Neural-network predictions for known or invented materials

ML-DD-RSH-CAM run on barite (BaSO4), K-for-Ba substitution (K_Ba) (remark: further charges may be stable) finished: trap level Et − Ev (0/-) = 2.15 eV
ML-DD-RSH-CAM run on CdBeSe2 [P-4m2, tetragonal], vacancy on the Se sublattice (V_Se) (remark: further charges may be stable) finished: trap level Et − Ev (0/-) = 2.88 eV
ML-HSE06 run on CdSe [P63mc, hexagonal], Ag-for-Cd substitution (Ag_Cd) (remark: further charges may be stable) finished: trap level Et − Ev (0/-) = 0.47 eV
ML-HSE06 run on RhOF [P4/nmm, tetragonal], Mn-for-Rh substitution (Mn_Rh) (remark: further charges may be stable) finished: trap level Et − Ev (0/-) = 1.48 eV